Approximate values from a learned model for known or invented materials

When the C_N–N_C double antisite in C₆H₄Cl₂N₂O (space group C2/c) (charge: 0) is calculated with ML-r2SCAN meta-GGA, the total energy change on exchanging the positions of two nearby atoms is 1.83 eV.
When Mn4Al11 (space group P-1) is calculated with ML-r2SCAN meta-GGA (remark: without LO-TO splitting), the ω_max(Γ) is 426 cm^-1.
When bismuth tin telluride (Bi₄SnTe) (space group Pnma) is calculated with ML-r2SCAN meta-GGA, the estimated band gap is 0.00 eV.
When C₂N₂Cl₂ (space group R-3m) is calculated with ML-HSE06+D3, the estimated band gap is 5.61 eV.
When amorphous Al₂₂.₆Si₁₂.₇Sc₅.₈O₄₀.₆N₁₈.₃ is calculated with ML-r2SCAN meta-GGA (remark: a learned potential made the glass), the low-frequency dielectric constant is 9.7.
We ran ML-HSE06 hybrid DFT on Rb3AsTeSe3 (space group Pnma) and found that its estimated band gap is 2.10 eV.
We ran ML-HSE06 + spin-orbit coupling on the Al₀.₅₆₂₅Ga₀.₄₃₇₅As₀.₉₃₇₅Sb₀.₀₆₂₅/Hg₀.₃₇₅Zn₀.₆₂₅S₀.₅₆₂₅Se₀.₄₃₇₅ heterojunction, coherently strained to (001)-oriented ZnSe (remark: this method failed a lab check) and found that its valence-band edge of Al₀.₅₆₂₅Ga₀.₄₃₇₅As₀.₉₃₇₅Sb₀.₀₆₂₅ above that of Hg₀.₃₇₅Zn₀.₆₂₅S₀.₅₆₂₅Se₀.₄₃₇₅ is 0.69 eV.
We ran ML-HSE06 hybrid DFT on strontium magnesium sulfide (Sr₂Mg₃S₅) (space group C2/m) and found that its estimated band gap is 3.53 eV.
When the β-AlGaO₃/β-AlGa₀.₇₅In₀.₂₅O₃ heterojunction, coherently strained to (010)-oriented β-Al₁.₂₅Ga₀.₇₅O₃ is calculated with an ML model of a dielectric-dependent hybrid + spin-orbit coupling (remark: this method failed a lab check), the valence-band edge of β-AlGaO₃ above that of β-AlIn₀.₂₅Ga₀.₇₅O₃ is 0.05 eV.
We ran ML-r2SCAN meta-GGA on CsB₅Te₃O₁₄ (space group P2₁/c) and found that its static dielectric constant is 8.5.
We ran ML-r²SCAN+rVV10 on amorphous Hf-B-H (16 at.% B and 8 at.% H, balance Hf, ρ = 2.359 g/cm³) (remark: a learned potential made the glass) and found that its formation energy relative to the pure elements is -0.01 eV atom⁻¹.
When rhombohedral MoS₂(0001)/monoclinic Ga₂O₃(100) is calculated with ML-r²SCAN+rVV10 with HSE06 band edges, the valence-band edge of MoS₂ above that of Ga₂O₃ is 2.35 eV.
When the Si(001)/TiCu₂Al interface is calculated with ML-r²SCAN with HSE06 band edges (remark: this method failed a lab check), the electron Schottky barrier is 0.28 eV.
When P on S's site in Zn4Se3S (space group R3m) is calculated with ML-r²SCAN with HSE06 band edges (remark: further charges may be stable), the acceptor ionization energy (-/0) is 0.46 eV.
We ran an ML model of the study of adsorption in HSE06+D4 (starting from r²SCAN's structures) on the (20-1) facet of magnesium nitride (Mg₂N₃) (space group C2/m) and found that its S adsorption energy (HSE06+D4) is -0.71 eV.
When the (110) surface of Ca3Al2F12 (space group Ia-3d) is calculated with ML-r²SCAN+rVV10, the E_vac − E_VBM is 8.66 eV.